These calculated values have been blurred a little, so none is exact

With approximate HSE06, we obtain for interstitial F atoms in charge state -1 in Y2O3 in Ia-3 (bixbyite) a hopping barrier for long-range diffusion (in all three dimensions) of 1.58 eV. With approximate r2SCAN, we obtain for Be on interstitial sites carrying total charge +2 in hafnon, HfSiO4 a long-range migration barrier (along [0 0 1]) of 0.31 eV. Calculations on migration of interstitial S in Al2O3 in C2/m (θ-phase, charge -2) with approximate r2SCAN yield a migration barrier (along [0 1 0]) of 2.41 eV. Calculations on Si_B–V_B pair carrying total charge -2 in cubic BN with approximate HSE06 yield a rate-limiting migration barrier (in all three dimensions) of 4.02 eV. With approximate r2SCAN, we obtain for H interstitial in charge state +1 in InGaZnO4 (ordered crystalline) a long-range migration barrier (along [0 1 0]) of 0.18 eV. Calculations on Sn(i) [+2] in wurtzite GaN with approximate r2SCAN yield a migration barrier (within the (0 0 1) plane) of 1.34 eV. With approximate HSE06, we obtain for interstitial Br diffusion in SnO2 in P42/mnm (rutile, charge -1) (remark: In r2SCAN a form with the displaced host atom further from the guest, or the host further rearranged, lies up to 0.5 eV below the lowest compact form) an energy barrier for diffusion (excluding formation) (along [0 0 1]) of 0.15 eV. Calculations on interstitial Sb diffusion in La2O3 in P-3m1 (hexagonal, charge -1) with approximate r2SCAN yield an energy barrier for diffusion (excluding formation) (within the (0 0 1) plane) of 0.36 eV. With approximate r2SCAN, we obtain for the -1 state of F in interstitial configuration in rhombohedral LaAlO3 a long-range migration barrier (in all three dimensions) of 0.58 eV. Calculations on interstitially diffusing B, q = -1 in SiGe in F-43m (ordered zinc-blende) with approximate HSE06 yield a migration barrier (in all three dimensions) of 0.97 eV. Calculations on Ta on interstitial sites, q = +5 in rhombohedral YOF with approximate HSE06 (remark: In r2SCAN a form with the displaced host atom further from the guest, or the host further rearranged, lies up to 0.3 eV below the lowest compact form; In r2SCAN the search met a form with two or more host atoms on other elements' sites, 3.6 eV under the path's top; The r2SCAN search in 96 sites also met a path whose top is at only about 2.0 eV) yield a migration energy (within the (0 0 1) plane) of 3.39 eV. With approximate r2SCAN, we obtain for vacancy-mediated vanadium diffusion on the platinum sublattice in fcc Pt (remark: In r2SCAN the guest polarises the host, so that the supercell has 14 Bohr magnetons at the lowest form, and 4 at the saddle) a migration barrier (in all three dimensions) of 1.62 eV. Calculations on the +1 state of the Li interstitial in zinc-blende GaAs with approximate HSE06 yield an energy barrier for diffusion (excluding formation) (in all three dimensions) of 0.58 eV. With approximate HSE06, we obtain for Ta atom at an interstitial site in the +3 charge state in SnO (tetragonal) (remark: r2SCAN's barrier changed by +0.70 eV from the smaller supercell to the larger, so it may not be converged in the cell's size) a kinetic barrier to long-range diffusion (within the (0 0 1) plane) of 1.94 eV. With approximate r2SCAN, we obtain for migration of interstitial Ca in InP in F-43m (zinc-blende, charge +2) a kinetic barrier to long-range diffusion (in all three dimensions) of 1.23 eV. With approximate r2SCAN, we obtain for mobile interstitial Si in the 0 charge state in HfO2 in Pca21 (polar orthorhombic) a migration barrier (along [0 0 1]) of 1.2 eV.